Approximate values: calculated results with some random noise added.

System: a Σ13(320) grain boundary in Mo, second form, with C in hole 1; functional: approximate r²SCAN (Ansatz, on a learned potential's structure, mesh ang: 32); mean segregation energy ΔE_seg per point defect: -2.36 eV.
The table lists the approximate r²SCAN (VASP, on a learned potential's structure, coarse mesh) mean segregation energy ΔE_seg per point defect for a Ru (10-14) grain boundary with C at interstitial sites 1 and 3 and O at interstitial site 2 as about -1.35 eV.
The entry for a Σ27(115) CSL boundary in rhodium with interstice 1 occupied by H, interstice 2 by F and the loose-site host atom replaced by another F records the approximate r²SCAN mean segregation energy ΔE_seg per point defect as about -1.55 eV.
Going by approximate r²SCAN (Ansatz, relaxing), the mean segregation energy ΔE_seg per point defect for a (20-21) grain boundary in Ru with O in hole 2 should be -1.12 eV.
Modelling a Σ9(221) grain boundary in Ir with H in hole 1 and H in hole 2 and H in hole 3 with approximate r²SCAN, one finds that the mean segregation energy ΔE_seg per point defect is about -0.61 eV.
With approximate r²SCAN, the mean segregation energy ΔE_seg per point defect for a Σ3(111) Mo GB with C inserted in cavity 3 is -0.6 eV.
Note on the O-decorated Σ9(114) GB of Cu (interstitial position 1): mean segregation energy ΔE_seg per point defect with approximate r²SCAN is -0.63 eV.
Going by approximate r²SCAN (VASP, on a learned potential's structure, cutoff ev: 450, mesh ang: 32), the mean segregation energy ΔE_seg per point defect for a Cu Σ3(112) grain boundary with O at interstitial site 3 (2-fold supercell) should be about -0.71 eV.
Q: What is the approximate r²SCAN (Ansatz, relaxing) mean segregation energy ΔE_seg per point defect for the Cu Σ5(310) GB with interstitial S (site 1) in a 2× supercell? A: about -0.8 eV.
Using approximate r²SCAN (Ansatz, on a learned potential's structure, mesh ang: 32), we find that the mean segregation energy ΔE_seg per point defect for a Ru (10-15) grain boundary with interstitial C at sites 1 and 2 and substitutional O at the tight site is about -1.2 eV.
